Estimates, from a fitted model

# ML-estimated enthalpy of formation [eV/atom]; ML-estimated atomic volume [Å³]
OPo: -0.71, 19.02
Br6NaPuRb2: -2.0, 36.1
CaN3Th2: -1.8, 16.85
Fe2Pu2Rh4Zr: -0.58, 16.71
P21/c Cu3UO6: -1.8, 12.28
P6/mmm Ru5Th: -0.09, 16.64
Ir3Pu: -0.54, 16.90
Mn0.72Pa0.28O2: -2.6, 11.16
La2S7Th2: -2.4, 23.6
F5Pa: -3.9, 15.37
CrS4Se3Th: -1.0, 23.7
Mg15NpSi11: -0.22, 19.54
Pm-3m UMg: 0.08, 24.6
Cl17Mn3Pa: -1.3, 26.9